- Y6Sb8Pt3N3 (I-43d): ML-r²SCAN predicted bandgap 0.00 eV
- YbAu3Ga2 (P-31m): ML-r²SCAN+rVV10 shear modulus μ 26.5 GPa